crystal & space group & system & functional & remark & result \\
\hline
TiRu on top of amorphous Al$_2$O$_3$ & - & - & ML-r²SCAN & a learned potential made the glass; this method failed a lab check & gate electrode EWF 3.92 eV \\
Sn–Ge–Al–Ga–O glass (17 at.% Sn, 9.7 at.% Ge, 4.2 at.% Al, 3.8 at.% Ga and 65.3 at.% O) & - & - & ML-r²SCAN+rVV10 & a learned potential made the glass & formation energy relative to the pure elements -1.89 eV atom⁻¹ \\
ZnTePt$_2$C & Amm2 & - & ML-PBEsol & - & bulk resistivity at room temperature 23.3 μΩ-cm \\
La$_2$In$_2$S$_2$I$_5$Cl$_3$ & P1 & (001)-oriented surface & ML-r²SCAN+rVV10 & - & specific surface energy 0.14 J/m^2 \\
Ba$_3$Fe$_2$O$_6$ & I4/mmm & (001)-oriented surface & an ML model of the study of adsorption in HSE06+D4 (starting from r²SCAN's structures) & - & NH$_3$ adsorption energy (HSE06+D4) -0.64 eV \\
Tb$_2$Sc$_6$Zn$_{12}$Pd$_3$S & Fmmm & - & ML-r²SCAN & - & intraband plasma frequency 2.75 eV \\
Ir(111) bonded to KBr(001) (rock salt type) & - & - & ML-r²SCAN+rVV10 & this method failed a lab check & interfacial cleavage energy 0.50 J/m^2 \\
BaSrLaSc2AlO8 & Pc & (010) surface & ML-r²SCAN & - & ionization energy 5.48 eV \\
Pnma MoGe2(001) on Fd-3m Y2Ti2O7(110) & - & - & ML-r²SCAN+rVV10 with HSE06 band edges & this method failed a lab check & Schottky barrier Φ$_n$ 0.64 eV \\
NiTe$_2$/1L WS$_2$ & - & - & ML-r²SCAN+rVV10 & - & work per unit area to rigidly separate the interface 0.29 J/m^2 \\
interface between NiSi and Ga$_2$AsP(110) & - & - & ML-r²SCAN & - & interfacial energy 1.30 J/m^2 \\
RhAg$_2$Au$_8$ & C2/m & - & ML-r²SCAN & - & enthalpy of formation 0.01 eV atom⁻¹ \\
Ga3InP4 & P-43m & interstitial P, in the growth that favours it most & ML-r²SCAN with HSE06 band edges & further charges may be stable & formation energy with the Fermi level at midgap 3.35 eV \\
Mg$_2$ZnS$_3$ & Fdd2 & paired Zn-on-Mg and Mg-on-Zn antisites, charge: 0 & ML-r²SCAN & - & energy required to interchange two atoms on nearby lattice sites -0.01 eV \\
SbAsSe3 & Pnma & - & an ML model of a calculation of effective masses (r²SCAN on HSE06+D3's structure, without spin-orbit coupling) & - & direction-averaged hole mass 0.67 m_e \\
Nd2Ti9B3Mo2N21 & Pmc21 & - & ML-r²SCAN & 4f levels left out & estimated energy gap 0.84 eV \\
Im-3m Ta(100) on Pnma CsPbBr3(010) & - & - & ML-r²SCAN+rVV10 & this method failed a lab check & work of separation (WoS) 1.59 J/m^2 \\
Sb$_8$SeS$_3$O$_{24}$ & P6/mcc & temperature: 300 & ML-r²SCAN+rVV10 & - & directionally averaged lattice thermal conductivity κ$_l$ at 300 K for a monoisotopic composition (Peierls–Boltzmann equation, r2SCAN) 1.10 W/m·K \\
amorphous AlLaO3 on InAs & - & - & ML-r²SCAN with hybrid band edges & a learned potential made the glass; this method failed a lab check & conduction band step from InAs to AlLaO$_3$ 3.58 eV \\
Hf$_4$C$_2$SeS & P$\bar{6}$m2 & migration of the carbon vacancy, path: the easiest & ML-r²SCAN on a learned potential's paths & - & migration barrier 3.66 eV \\
Al–La–Sc–Si–O glass (16.5 at.% Al, 14.5 at.% La, 4.7 at.% Sc, 3.5 at.% Si and 60.7 at.% O) & - & - & ML-r²SCAN & a learned potential made the glass & energy of formation (E$_{form}$) -3.42 eV atom⁻¹ \\
SrP$_2$ & P2$_1$/c & oxygen on the phosphorus site (OP) & ML-r²SCAN with HSE06 band edges & further charges may be stable & transition level ε(+/0) measured from the VBM 0.45 eV \\
Na$_3$CdPoH$_4$Pt & P2$_1$/c & - & ML-r²SCAN & - & estimated energy gap 0.95 eV \\
Ba$_2$Au$_7$Sn & P$\bar{4}$m2 & - & ML-r²SCAN & - & enthalpy of formation -0.54 eV atom⁻¹ \\